Machine-learning estimates, not calculations

Task: estimate the surrogate r2SCAN+rVV10 result for P63/mmc Tl(0001) on P4/mmm FePt(101).
Answer: interfacial work of separation 2 J/m2

Task: estimate the surrogate r2SCAN+rVV10 result for tetragonal Nb3B2(100)/B2 LiTl(100).
Answer: interfacial work of separation 2.1 J/m2

Task: estimate the surrogate r2SCAN+rVV10 result for tetragonal PaAs2(001)/orthorhombic perovskite calcium manganite (010) (remark: this method failed a lab check: work of separation).
Answer: interfacial work of separation 1.9 J/m2

Task: estimate the surrogate r2SCAN+rVV10 result for Pm-3m VRh3(110) on Fm-3m Al(110).
Answer: interfacial work of separation 5.5 J/m2